| Formula | Space group | Functional | Result |
|---|---|---|---|
| nickel tungstate | P2$_1$ | ML-r2SCAN meta-GGA | clamped-ion permittivity ε$_∞$ computed with the r2SCAN functional 5.78 |
| ZnCo2Ag3Au16 | P3m1 | ML-r2SCAN meta-GGA | predicted band gap 0.00 eV |